Estimated by a model fitted to DFT

crystal; system; functional; hopping barrier for long-range diffusion [eV]
polar orthorhombic HfO2; diffusing N interstitials with charge +1; ML-r2SCAN; 1.43